| Crystal | Space group | Theory | Remark | Result |
|---|---|---|---|---|
| W<sub>3</sub>Ir/Al<sub>2</sub>O<sub>3</sub> interface | - | ML-r²SCAN | a learned potential made the glass; this method failed a lab check | WF_eff 4.26 eV |
| largely disordered CrHf/Al<sub>2</sub>O<sub>3</sub> interface, with 2 O/nm² at the interface | - | ML-r²SCAN | a learned potential made the glass; this method failed a lab check | WF_eff 3.53 eV |
| KDyO2 | R-3m | ML-HSE | 4f levels left out | predicted E<sub>g</sub> 5.58 eV |
| Hf<sub>6</sub>Zr<sub>3</sub>Ti<sub>3</sub>As<sub>4</sub>Ru<sub>2</sub> | P4/mmm, #123 | ML-r²SCAN | - | ħω_p 3.12 eV |